Rough figures, taken from calculations and perturbed at random

According to approximate HSE06, Ti on Zr's site next to interstitial O in monoclinic ZrO2 (P21/c) has a pair binding energy at total charge -2 of 0.24 eV. According to approximate HSE06, a nearest-neighbor pair of a Mg atom occupying an In site and a Mg_In substitution in bixbyite In2O3 (Ia-3) has a binding energy (positive if they attract) (between neutral defects) of 1.46 eV. According to approximate HSE06, the nearest-neighbour configuration of a single C atom replacing O and the O vacancy in α-quartz SiO2 (P3221) (remark: C_O–v_O(0) has rearranged away from the named sites) has an energy released by the reaction C_O(0) + v_O(0) → C_O–v_O(0) of 1.07 eV. At the approximate HSE06 level, a nearest-neighbor pair of aluminum at a boron site and an Al_B substitution in h-BN (remark: Al_B–Al_B(0) has rearranged away from the named sites) shows a binding energy associated with Al_B(0) + Al_B(0) → Al_B–Al_B(0) of 0.28 eV. According to approximate HSE06, Ti on the Hf site beside substitutional Sr on the Hf sublattice in monoclinic HfO2 (remark: the host may rearrange around Sr_Hf–Ti_Hf(0)) has a transition level above valence band (0/-2) of 1.32 eV. At the approximate HSE06 level, the Si_Hf substitutional defect and substitutional Si on the Hf site side by side in hafnon (HfSiO4) shows a +3/+2 ionization level above the VBM of 0.45 eV. At the approximate HSE06 level, the first-neighbour pair formed by substitutional S on the Si site and Pt substituting for Si in silicon shows a binding energy (positive if they attract) (Pt_Si(-1) + S_Si(0) + e⁻ → Pt_Si–S_Si(-2)) of 1.68 eV. At the approximate HSE06 level, a single Be atom replacing Ga and Ga substituting for As side by side in ZB GaAs shows a charge-conserving binding energy for Be_Ga(-1) + Ga_As(+1) → Be_Ga–Ga_As(0) of 0.56 eV.